This document contains no calculations or measurements, only machine-learned estimates of what each named method would give. Some random noise has been added.

Going by ML-estimated HSE06, the E_bind for neutral defects (positive = bound) for the Al–In complex (Al_i–In_Mo) in 2H-molybdenum disulfide should be 1.7 eV.
For the Tl(0001)/Ti₂N(110) interface with O at 9.5 atoms per nm² (remark: this method has passed no lab check, and failed one on pairs that react), the ML-estimated r2SCAN+rVV10 impurity-modified work of separation is 0.7 J/m².
Method: ML-estimated r²SCAN; property: relaxed separation work (lower of the values for leaving the impurity on the film or on the substrate); structure: Rh(111) on baddeleyite-structured ZrO₂(1̄11) with an amount of Cl equivalent to 2/3 ML trapped beneath the film (remark: not checked against measurements); value: 0.2 J/m².
The ML-estimated HSE06 number for the binding energy (positive if they attract) (between neutral defects) of interstitial Cr next to interstitial Li in ceria (CeO2) (Fm-3m) is about 0.77 eV.
The ML-estimated r²SCAN prediction for the work of separation (relaxed separated slabs minus the joined interface, per unit area, with the impurity on its preferred side) of the Ir(111)-on-OsO₂(110) interface carrying 3.3 Cl atoms per square nanometre (remark: not checked against measurements) is 0.35 J/m².
The ML-estimated r2SCAN+rVV10 value of the relaxed adhesion energy (work per area to split the interface, minimized over which surface keeps the impurity) for Nb(110) bonded to LaOCl(001) with C at a coverage of 1 ML in between (remark: this method failed a lab check: a work of adhesion's change between two substrates) is 0.5 J/m².
In ML-estimated r²SCAN, the segregation energy (best interface site versus semiconductor bulk, negative values favour pile-up) associated with Be on a host lattice site at the junction of Lu and Si(001) (remark: an idealized interface) is about -2.6 eV.
Property: best-site segregation energy (interface minus semiconductor interior); system: a substitutional Bi atom at an interface site in the ScSi/Si(111) stack (remark: an idealized interface); ML-estimated r²SCAN value: -0.9 eV.
The relaxed work of separation obtained with ML-estimated r2SCAN+rVV10 for the Sn(100)/β-gallia-structured Ga₂O₃(100) boundary decorated with 4.9 C atoms per square nanometre (remark: this method failed a lab check: a work of adhesion's change between two substrates) is 0.42 J/m².
